Estimated by a model fitted to DFT

* C2/m CuAl(001) on Pm-3m SrTl(111): surrogate r²SCAN+rVV10 ideal work of separation (W_sep) 1.9 J/m²
* film of I4/mcm diiron boride (211) on Im-3m tantalum(100): surrogate r²SCAN+rVV10 ideal work of separation (W_sep) 4.9 J/m²